Surrogate-model predictions

- zinc-blende SiGe, complex of substitutional gold on the germanium site and substitutional vanadium on the silicon site, ordered arrangement of the alloy atoms: estimated hybrid DFT (HSE06) (remark: shallow levels aren't counted) transition level above valence band (-1/-2) 0.88 eV
- bixbyite In2O3, first-neighbour pair formed by interstitial Mn and B substituting for In: ML-predicted HSE06 (remark: shallow levels aren't counted) ε(+4/+3) above the valence band maximum 0.72 eV